Q: What does ML-r2SCAN+rVV10 give for C₇H₅CuN₅O₃ in No. 2?
A: The bulk modulus is 20.1 GPa.

Task: estimate the ML-r2SCAN+U result for Rb₁₄Tl₇Fe₆O₂₄ in No. 156.
Answer: mean electron mass 1.21 electron masses

Task: estimate the ML-r2SCAN+rVV10 result for a rhombohedral NiBr₂ (0001)/trirutile MgTa₂O₆ (100) junction, lattice match 2 (remark: this method failed a lab check).
Answer: work of separation 0.18 J/m²

Task: estimate the ML-r2SCAN+rVV10 result for Ba₃Sr₃Ge₆P₁₀ in No. 82 (temperature: 300).
Answer: mean lattice thermal conductivity with one isotope of each element at 300 K by the Boltzmann equation in r2SCAN 0.74 W/(m K)

Q: What does ML-r2SCAN+rVV10 give for YMgBiSb in No. 12?
A: The energy of formation is -0.72 eV per atom.

Q: What does ML-HSE06+SOC give for the GaAs₀.₁₂₅Sb₀.₈₇₅–AlSb heterointerface (substrate: ZnTe(001)) (remark: this method failed a lab check)?
A: The electron barrier from the first layer into the second is 0.52 eV.

Task: estimate the ML-DFT (r2SCAN) result for SnP₂S₆ in No. 84 (evaluated at temperature T = 300 K).
Answer: isotopically pure lattice thermal conductivity 2.80 W/(m K)

Task: estimate the ML-hybrid DFT (HSE06) result for M-SmTaO₄ (remark: 4f levels left out).
Answer: estimated band gap 5.72 eV

Q: What does an ML model of the study of a defect (r2SCAN, against HSE06's band edges) give for Ge-site In in GeN₂ in No. 205 (remark: further charges may be stable)?
A: The defect's formation energy in mid-gap, under the growth that favours it is 0.71 eV.

Task: estimate the ML-hybrid DFT (HSE06) result for Mg₂VWO₆ in No. 1.
Answer: estimated band gap 1.37 eV

Task: estimate the ML-r2SCAN+rVV10 with HSE06 band edges result for the interface between K (110) and HfSiO₄ (100) (zircon type).
Answer: electron barrier 1.52 eV

Task: estimate the ML-hybrid DFT (HSE06) result for CaSb₂As₂O₉ in No. 1.
Answer: estimated band gap 4.32 eV

Task: estimate the ML-DFT (r2SCAN) result for Ni₄MnCoB₂ in No. 140.
Answer: bulk modulus 219 GPa

Q: What does ML-hybrid DFT (HSE06) give for Sr₂AgRh₂ in No. 162?
A: The estimated band gap is 0.00 eV.

Q: What does ML-r2SCAN+rVV10 with HSE06 band edges give for MoSSe monolayer (S side down) supported on CoSi₂ (111) (remark: this method failed a lab check)?
A: The electron barrier is 0.77 eV.

Q: What does ML-DFT (r2SCAN) give for a neutral Tl vacancy in TlBi2Te4 in R-3m (Tl-rich)?
A: The defect formation energy is 1.14 eV.